# A fitted model's guesses for known or invented materials (not first-principles results)

Calculations on InNbF8 in P-1 with ML-r²SCAN yield an estimated bandgap volume deformation potential αV of -0.45 eV.

With ML-r2SCAN+U shifted to the HSE06 gap, we obtain for tetragonal Tl2WOF5 in I4mm a refractive index for 589 nm light polarised parallel to the c-axis of 1.92.